Formula; Symmetry; System; Theory; Remark; Result
CaMg₂Bi₂(0001) (P3̄m1)/CdS(111)A (F4̄3m) stack; -; -; ML-r2SCAN+rVV10 with HSE06 band edges; -; valence band offset ΔE_v (positive if lower in CdS) 2.2 eV
a-Al-Ge-O (cation ratio Al:Ge = 55:45); -; -; ML-r2SCAN+rVV10; a learned potential made the glass; material density 3.8 g/cm^3
tetragonal SbBO₄; I4₁/amd, No. 141; at a temperature of 300 K; ML-r2SCAN; -; isotopically pure κ_ph 25 W m⁻¹ K⁻¹
monoclinic La₃Cu₂SiGe₂; C2/m, No. 12; -; ML-r2SCAN; -; predicted band gap E_g 0.0 eV
rhombohedral MnHfCl₆; R3̄, No. 148; -; ML-r2SCAN+U+rVV10 and HSE06; -; static k value 7
rhombohedral Cs₄K₃NaI₈; R3̄m, No. 166; -; ML-r2SCAN+rVV10; -; effective mass of a hole (m*_h) 2.9 m_0
orthorhombic Hf₂ZrP; Immm, No. 71; -; ML-r2SCAN, from the Fermi surface; -; mean plasma frequency 3.7 eV
orthorhombic Li₂Cu₂O₃; Pnnm, No. 58; oxygen vacancy hopping, ion charge: -2, path: the easiest; ML-HSE06 on a learned potential's paths; -; migration energy ΔE_m 1.0 eV
ZrSi₂/CdS(101̄0) interface; -; -; ML-r2SCAN; -; interfacial energy γ -0.5 J/m2
LuPS₄ homobilayer; -; -; ML-r2SCAN+rVV10; this method failed a lab check; work of adhesion 0.23 J/m2
rhombohedral Mn₃Ir₁₃; R3̄m, No. 166; -; ML-r2SCAN; -; formation energy from the elements -0.1 eV per atom
orthorhombic Mn₂Cr₃Ni₄B₃O₁₅; Fmm2, No. 42; -; ML-r2SCAN+U; -; formation energy from the elements -2.1 eV per atom